Properties predicted by machine learning for possibly hypothetical materials:

YSe on a Si (100) substrate by ML-r2SCAN with HSE06 band edges (remark: this method failed a lab check) => electron barrier 0.47 eV
La2Sb on Si(111) by ML-r2SCAN with HSE06 band edges (remark: this method failed a lab check) => electron barrier 0.31 eV
RhO₂ on a Ge (111) substrate by ML-r2SCAN with HSE06 band edges (remark: this method failed a lab check) => electron barrier 0.49 eV
PdAs₂ on a diamond (100) substrate by ML-r2SCAN with HSE06 band edges (remark: this method failed a lab check) => electron barrier 4.29 eV
Sc5Si3 on Si(001), with segregated F by ML-r2SCAN with HSE06 band edges (remark: this method failed a lab check) => electron barrier 0.16 eV
TiGe₂ on a ZnO (101̄0) substrate by ML-r2SCAN with HSE06 band edges (remark: this method failed a lab check) => electron barrier -0.28 eV
TiP on a ZnS (110) substrate by ML-r2SCAN with HSE06 band edges (remark: this method failed a lab check) => electron barrier 1.32 eV
LaRh₂ on a 3C-SiC (110) substrate by ML-r2SCAN with HSE06 band edges (remark: this method failed a lab check) => electron barrier 0.72 eV
TaIr on an AlN (101̄0) substrate by ML-r2SCAN with HSE06 band edges (remark: this method failed a lab check) => electron barrier 2.78 eV
PdSn₃ on a Ge (110) substrate by ML-r2SCAN with HSE06 band edges (remark: this method failed a lab check) => electron barrier 0.68 eV
Pd3Sn on Ga2AsSb(001) by ML-r2SCAN with HSE06 band edges (remark: this method failed a lab check) => electron barrier 0.17 eV
NbS on a Si (110) substrate by ML-r2SCAN with HSE06 band edges (remark: this method failed a lab check) => electron barrier 0.22 eV
Nb₃Ge on a GaN (0001) substrate by ML-r2SCAN with HSE06 band edges (remark: this method failed a lab check) => electron barrier 0.72 eV
VB₂ on a c-BN (001) substrate by ML-r2SCAN with HSE06 band edges (remark: this method failed a lab check) => electron barrier 2.84 eV
Y₂C on an InGaAs₂ (001) substrate by ML-r2SCAN with HSE06 band edges (remark: this method failed a lab check) => electron barrier -0.43 eV
TaMoN on a GaN (101̄0) substrate by ML-r2SCAN with HSE06 band edges (remark: this method failed a lab check) => electron barrier 0.66 eV
PtSn₂ on a c-BN (001) substrate by ML-r2SCAN with HSE06 band edges (remark: this method failed a lab check) => electron barrier 3.17 eV
Lu₅Si₃ on an InGaP₂ (110) substrate by ML-r2SCAN with HSE06 band edges (remark: this method failed a lab check) => electron barrier 0.70 eV
CuZn on a 6H-SiC (0001) substrate by ML-r2SCAN with HSE06 band edges (remark: this method failed a lab check) => electron barrier 1.25 eV
Ta₂Si on an InAlAs₂ (001) substrate by ML-r2SCAN with HSE06 band edges (remark: this method failed a lab check) => electron barrier 0.56 eV
NbRh on Si(110) by ML-r2SCAN with HSE06 band edges (remark: this method failed a lab check) => electron barrier 0.54 eV
ScGa3 on ZnO(000-1) by ML-r2SCAN with HSE06 band edges (remark: this method failed a lab check) => electron barrier -0.04 eV
ScPt on an AlN (0001̄) substrate by ML-r2SCAN with HSE06 band edges (remark: this method failed a lab check) => electron barrier 2.29 eV
Ta₅Si₃ on a ZnSe (110) substrate by ML-r2SCAN with HSE06 band edges (remark: this method failed a lab check) => electron barrier 0.77 eV
Mo on an AlN (0001) substrate by ML-r2SCAN with HSE06 band edges (remark: this method failed a lab check) => electron barrier 2.78 eV
HfRh₃ on a Ga₂AsP (001) substrate by ML-r2SCAN with HSE06 band edges (remark: this method failed a lab check) => electron barrier 0.99 eV
Hf2Ga3 on SiGe(001) by ML-r2SCAN with HSE06 band edges (remark: this method failed a lab check) => electron barrier 0.52 eV
ZrNi₃ on a diamond (111) substrate by ML-r2SCAN with HSE06 band edges (remark: this method failed a lab check) => electron barrier 4.25 eV
Sc3In on AlGaN2(000-1) by ML-r2SCAN with HSE06 band edges (remark: this method failed a lab check) => electron barrier 1.03 eV
ZrNi on an InP (110) substrate by ML-r2SCAN with HSE06 band edges (remark: this method failed a lab check) => electron barrier 0.27 eV
ZrNi2Ga on β-Ga2O3(100) by ML-r2SCAN with HSE06 band edges (remark: this method failed a lab check) => electron barrier 0.09 eV
Nb3Ir on Ge(111) by ML-r2SCAN with HSE06 band edges (remark: this method failed a lab check) => electron barrier 0.52 eV